Estimates for ideal, clean interfaces

ML-predicted r²SCAN+rVV10 gives Fd-3m TiW (111) [bcc (111)] on top of P6/mmm ytterbium disilicide (10-11) a W_sep of 3.68 J/m².
ML-predicted r²SCAN+rVV10 predicts that P63/mmc Ti(0001) on P63/mmc Zr(10-11) has a W_sep of 3.82 J/m².
ML-predicted r²SCAN+rVV10 gives P63/mmc rhodium monotelluride (10-11) on top of P63/mmc indium monoselenide (0001) (remark: this method failed a lab check: work of separation) a W_sep of 0.25 J/m².
ML-predicted r²SCAN+rVV10 gives Pm-3m NbIr3 (111) on top of Fd-3m ScNi2 (111) a W_sep of 4.88 J/m².